# A fitted model's guesses for known or invented materials (not first-principles results)

Fm-3m Ir(100) on I-42d CuBSe2(110) by ML-r²SCAN+rVV10 with HSE06 band edges (remark: this method failed a lab check) -> Schottky barrier Φn 1.46 eV